These calculated values have been blurred a little, so none is exact

crystal	case	functional	transition level below conduction band (+2/+1) [eV]
corundum (Al₂O₃)	Y–Zn defect pair (Y_Al–Zn_Al)	approximate HSE06	8.21